compound & symmetry & case & functional & result \\
\hline
Cu2MnGeS4 & I-42m, #121 & (101)-oriented surface & ML-BEEF-vdW, on RPBE's structures & BEEF-vdW adsorption energy of OOH 3.75 eV \\
Ti7WC8 & P4_332, #212 & (100)-oriented surface & an ML model of the study of adsorption in HSE06+D4 (starting from r²SCAN's structures) & energy of adsorption of OH from the D4-corrected HSE06 hybrid functional -0.23 eV \\